Rough figures, taken from calculations and perturbed at random.

The energy to move the dopant from the germanium interior to the Si$_{0.5}$Ge$_{0.5}$ interior obtained with approximate DFT (r2SCAN) for sulfur replacing germanium or silicon at the interface of Si$_{0.5}$Ge$_{0.5}$ grown on (001)-oriented germanium (at a coverage of 1.55 × 10¹⁴ atoms cm⁻²) (remark: the alloy is an ordered stand-in) is -0.24 eV.
If you need the segregation energy E$_{seg}$ from the InP interior for Ga- or In-site Be at the In$_{0.5}$Ga$_{0.5}$As-on-InP(001) interface (at a coverage of 1.43 × 10¹⁴ atoms cm⁻²), approximate DFT (r2SCAN) gives -0.3 eV.
Method: approximate hybrid DFT (HSE06); property: metastable ε(+2/+1) − E$_{v}$; structure: C on O's site next to Ti on Hf's site in monoclinic HfO2 (P21/c); value: about 3.7 eV.
The approximate HSE06 with spin–orbit coupling CBM of the second layer relative to the first layer for Al$_{x}$Ga$_{1-x}$N (x = 0.75)/GaN on AlN(0001) is -1.04 eV.
Turning to the fluorine interstitial at the interface between In$_{0.5}$Al$_{0.5}$P and the In$_{0.5}$Ga$_{0.5}$P(001) substrate (at a coverage of 1.55 × 10¹⁴ atoms cm⁻²), the approximate hybrid DFT (HSE06) segregation energy E$_{seg}$ from the In$_{0.5}$Al$_{0.5}$P interior amounts to 0.01 eV.
Note on the N-vacancy pair (N$_\text{O}$–v$_\text{Al}$) in rhombohedral LaAlO$_{3}$ (R$\bar{3}$c): association energy (neutral pair from neutral constituents, isolated defects minus complex) with approximate hybrid DFT (HSE06) is 4.29 eV.
